# Learned estimates of DFT results (not calculations)

When Sr$_3$AlZn$_3$In$_2$Ag$_{21}$ (Cm) is calculated with ML-r²SCAN, the ΔH$_f$ is -0.1 eV atom⁻¹.